Properties predicted by machine learning for possibly hypothetical materials (not first-principles results).

We ran ML-DFT-r2SCAN on the (110) surface of TmNbC2 (space group Cmcm) and found that its surface formation energy is 2.2 J/m2.